Surrogate-model predictions

ML-estimated HSE06 predicts that a complex of In at a site normally held by Hf and As on the O sublattice at nearest-neighbour separation in monoclinic HfO2 has a complex binding energy with E_F at mid-gap of 0.17 eV.